{"compound": "Ni2CoTi3(VO4)6", "space_group": "R3", "method": "ML-r2SCAN+U", "magnetisation [T]": 0.090}
{"compound": "monoclinic La2MnZrO6", "space_group": "P21/c", "method": "ML-r2SCAN+U", "magnetisation [T]": 0.000}
{"compound": "tetragonal CuFe3Cr8Te16", "space_group": "P-4m2", "method": "ML-r2SCAN", "magnetisation [T]": 0.263}
{"compound": "rhombohedral YMgIr2O6", "space_group": "R3", "method": "ML-r2SCAN+U", "magnetisation [T]": 0.091}
{"compound": "orthorhombic Eu2HfCd2SnO8", "space_group": "Imma", "method": "ML-r2SCAN", "magnetisation [T]": 0.720}
{"compound": "tetragonal Ru2Ag", "space_group": "I41/amd", "method": "ML-r2SCAN", "magnetisation [T]": 0.034}
{"compound": "tetragonal ordered Ti0.8Zr0.2Mn", "space_group": "P4/mmm", "method": "ML-r2SCAN", "magnetisation [T]": 0.451}
{"compound": "hexagonal WNi3", "space_group": "P63/mmc", "method": "ML-PBEsol", "magnetisation [T]": 0.038}